{"formula": "fcc Cu", "case": "dilute limit of Al doping", "xc": "ML-DFT (r2SCAN)", "heat of solution from its element [eV]": -0.76}
{"formula": "BiCa2As3O11", "sg": "P2_1/c", "xc": "ML-DFT (r2SCAN)", "mean electron mass [m_e]": 1.41}
{"formula": "AlZn2Mg8", "sg": "Immm", "xc": "ML-r²SCAN, quasi-harmonic to first order", "mean linear thermal expansion at 300 K by r2SCAN [10⁻⁶/K]": 20.2}
{"formula": "Dy3Mg4Al4Au6", "sg": "I4", "xc": "ML-DFT (r2SCAN)", "plasma frequency [eV]": 3.64}
{"formula": "amorphous zirconium phosphorus oxide (P/(Zr+P) = 0.09)", "xc": "ML-r²SCAN+rVV10", "remark": "a learned potential made the glass", "Young's modulus [GPa]": 129}
{"formula": "GaAsSb (Sb fraction 0.6875)/AlAsSb (Sb fraction 0.4375) heterojunction, (001) orientation, at the in-plane lattice constant of InP", "xc": "ML-HSE06 with spin–orbit coupling", "remark": "this method failed a lab check", "hole barrier from the first layer into the second [eV]": 0.70}
{"formula": "Sn2ZnO5", "sg": "Cc", "case": "(11-2) surface", "xc": "ML-DFT (r2SCAN)", "surface energy [J/m2]": 1.31}
{"formula": "GaAsSb (Sb fraction 0.5625)/In0.8125Al0.1875As0.75P0.25 heterojunction, (001) orientation, at the in-plane lattice constant of In0.25Ga0.75As", "xc": "ML-HSE06 with spin–orbit coupling", "remark": "this method failed a lab check", "electron barrier from the first layer into the second [eV]": -0.39}
{"formula": "NbHf2GaO8", "sg": "I-42m", "xc": "ML-DFT (r2SCAN)", "electronic permittivity": 5.11}
{"formula": "Sc2CoZn", "sg": "R-3", "case": "Co and Sc on each other's sites, charge: 0", "xc": "ML-DFT (r2SCAN)", "energy to exchange two nearby atoms [eV]": 2.05}
{"formula": "MgTe/Cd0.25Mg0.75Se0.25Te0.75 heterojunction, (001) orientation, at the in-plane lattice constant of MgSe0.6875Te0.3125", "xc": "ML-HSE06 with spin–orbit coupling", "remark": "this method failed a lab check", "hole barrier from the first layer into the second [eV]": -0.08}
{"formula": "Sr2CO4", "sg": "I-42d", "case": "(106) surface", "xc": "ML-DFT (r2SCAN)", "surface energy [J/m2]": 0.66}